Neural-network predictions for real and hypothetical materials.

We ran ML-r2SCAN+rVV10 shifted to the HSE06 gap on C8H13At2NS (P21) and found that its Abbe number is 13. We ran ML-r2SCAN shifted to the HSE06 gap on BaNa2O6Pt2 (C2/m, #12) and found that its Abbe number is 17. We ran ML-r2SCAN+rVV10 shifted to the HSE06 gap on AsRe2S3Se3 (C2, #5) and found that its Abbe number is 7. We ran ML-r2SCAN shifted to the HSE06 gap on MgO12Sn4Sr3 (P1, #1) and found that its Abbe number is 33.